Estimates for ideal, clean interfaces

film of FeRh (100) (Pm-3m) on Ir (111) (Fm-3m)
functional: estimated r²SCAN+rVV10
work of separation: 5.28 J/m^2

film of AuSn4 (001) (Ccce) on VTc (111) (Pm-3m)
functional: estimated r²SCAN+rVV10
work of separation: 3.32 J/m^2

B-terminated rhenium diboride-type ReB2 (0001)–W (110) interface
functional: estimated r²SCAN+rVV10
remark: this method has passed no lab check, and failed one on pairs that react
work of separation: 4.92 J/m^2

film of MgSiN2 (010) (Pna21) on GdAlO3 (100) (Pnma)
functional: estimated r²SCAN+rVV10
work of separation: 2.12 J/m^2